ML-PBEsol predicts that a neutral Ta monovacancy (V_Ta) in ordered TiTa₀.₈Nb₀.₂ [#12] (Ta-rich) has a formation energy of 2.65 eV. ML-r²SCAN+rVV10 predicts that the Ru(0001)–FeB-type ZrSi(111) interface (remark: this method failed a lab check) has a work of separation of 4.32 J/m². ML-r2SCAN gives Mg₁₆OS₁₅ [#17] (remark: without LO-TO splitting) a highest zone-center phonon frequency of 465 cm⁻¹. ML-r²SCAN+rVV10 predicts that Cs₃K₂TlI₆ [#12] has a predicted band gap of 3.92 eV. ML-r2SCAN predicts that the (10-10) facet of TiPtPb₂O₇ [#189] has a work function of 5.63 eV. ML-r²SCAN+rVV10 gives C₈H₁₂MgCu₂I₅N₄ [#2] a hole mass of 7.0 m_e. ML-r2SCAN predicts that the (110) facet of Ta₂Cu₃ [#71] has an adsorption energy of O by r2SCAN of -2.35 eV. ML-r2SCAN gives Zr4Tl4C3 [R-3m] a bulk modulus of 97 GPa. ML-r2SCAN predicts that the (110) facet of Pt₃Si [#74] has a work function of 5.41 eV. ML-r2SCAN gives U5ZnSi3 [Cmcm] a predicted band gap of 0.00 eV. ML-HSE06 gives CsKMg₂P₂ [#22] an electronic permittivity of 5.55. ML-r²SCAN with HSE06's shift gives amorphous Ge₁₆Sb₇₉Te₅ (remark: a learned potential made the glass; this method failed a lab check) a predicted Tauc gap of 0.27 eV. an ML model of a dielectric-dependent hybrid + SOC predicts that the K₀.₅Ag₀.₅TaO₃/Sr₀.₅Pb₀.₅TiO₃ heterojunction on a (001) CaZr₀.₇₅Ti₀.₂₅O₃ substrate (remark: this method failed a lab check) has a hole barrier from the first layer into the second of -0.85 eV. ML-r2SCAN gives amorphous Si₀.₇₄Al₀.₂₄Y₀.₀₂OxNy (N/(N+O) = 0.46) (remark: a learned potential made the glass) a static dielectric constant of 7.33. ML-r²SCAN+rVV10 predicts that TiTa₃Te₆ [#182] has a predicted band gap of 0.00 eV. ML-r²SCAN+rVV10 predicts that SrCa₃La₆Cu₂Te₂Se₁₂ [#2] has a mean electron effective mass of 0.68 electron masses. ML-HSE06 gives amorphous Si₀.₅₆Ta₀.₄₄OxNy (N/(N+O) = 0.09) (remark: a learned potential made the glass) a predicted gap with tail states of 4.10 eV. ML-r2SCAN predicts that Hf4Zr7C4 [I41/amd] has a mean linear thermal expansion at 300 K of 5.6 ppm/K. ML-r²SCAN+rVV10 gives a ZrSiS contact to SnO monolayer a unrelaxed work of separation of 0.26 J/m². ML-r²SCAN+rVV10 predicts that amorphous Si₀.₅₂Ge₀.₂₉Ba₀.₁₉O₁.₈₁ (remark: a learned potential made the glass) has a density of 3.48 g/cm³. ML-r²SCAN+U gives SrMnGeO₅ [#194] a bulk modulus of 145 GPa. ML-r2SCAN predicts that KBeScSe₃ [#63] (at 300 K) has an isotopically pure lattice thermal conductivity of 2.26 W/(m K). ML-r2SCAN gives the (111) facet of Sm₃In₂Sn₃ [#63] a work function of 3.77 eV. ML-r2SCAN predicts that Ba9Ag12Sb4As2 [C2/m] has a plasma frequency of 1.53 eV.